compound, space group, functional, result
S2WSi, P4/mmm, ML-r2SCAN meta-GGA, ω_p 4.95 eV
CaHfSi2, Pmma, ML-r2SCAN meta-GGA, bulk modulus 89 GPa